# A fitted model's guesses for possibly hypothetical materials

With ML-r²SCAN, we obtain for BaY2SnSe6 [Pnma] a phonon free energy at 1000 K of -467 meV/atom.